Estimates for ideal, clean interfaces

According to ML-predicted r2SCAN+rVV10, Pm-3m ZrRh3(110) on Pm-3m LaZn(110) has a work of interfacial separation of 4.21 J m-2.
At the ML-predicted r2SCAN+rVV10 level, V3Si(100) [Pm-3n] deposited on Pt2Ge(10-11) [P-62m] shows a work of interfacial separation of 4.49 J m-2.
At the ML-predicted r2SCAN+rVV10 level, Ta2GaC(0001) [P63/mmc] deposited on SrCN2(11-20) [R-3m] (remark: this method failed a lab check: work of separation) shows a work of interfacial separation of 1.19 J m-2.
At the ML-predicted r2SCAN+rVV10 level, Cmc21 MoP2(111) on Pm-3m RuAl(100) shows a work of interfacial separation of 5.04 J m-2.
At the ML-predicted r2SCAN+rVV10 level, Ta(100) [Im-3m] deposited on Mo(111) [Im-3m] shows a work of interfacial separation of 4.89 J m-2.
At the ML-predicted r2SCAN+rVV10 level, Ti(0001)/rock salt-type TiC(110) (remark: this method has passed no lab check, and failed one on pairs that react) shows a work of separation (WoS) of 5.69 J m-2.
At the ML-predicted r2SCAN+rVV10 level, TaSi2(10-10) [P6422] deposited on ThN(100) [Fm-3m] shows a work of interfacial separation of 2.45 J m-2.
At the ML-predicted r2SCAN+rVV10 level, Cu(001)/rhombohedral MoB2-type MoB2(10−14) (remark: this method has passed no lab check, and failed one on pairs that react) shows a work of separation (WoS) of 3.19 J m-2.
According to ML-predicted r2SCAN+rVV10, P4/mbm YB4(110) on Fm-3m Ca(111) has a work of interfacial separation of 3.31 J m-2.
At the ML-predicted r2SCAN+rVV10 level, Pm-3m HoTl(111) on P63mc BeO(0001)A (remark: this method failed a lab check: work of separation) shows a work of interfacial separation of 2.17 J m-2.
At the ML-predicted r2SCAN+rVV10 level, TiAl(101) [P4/mmm] deposited on BaAg2(011) [Imma] shows a work of interfacial separation of 1.73 J m-2.
At the ML-predicted r2SCAN+rVV10 level, Pt(111)/Ti-terminated aluminium diboride-type TiB2(0001) (remark: this method has passed no lab check, and failed one on pairs that react) shows a work of separation (WoS) of 6.38 J m-2.